Neural-network predictions for possibly hypothetical materials.

Ag3FeSb2O8 (C2/c) was studied in ML-r²SCAN+U, where its phonon free energy F_ph(600 K) equals -83 meV/atom.

Within ML-r²SCAN, CdCr2Se4 (Fd-3m) is found to have a phonon free energy F_ph(600 K) of -156 meV/atom.